According to ML-r²SCAN, K2Ni3 in Immm has a Poisson ratio of 0.30.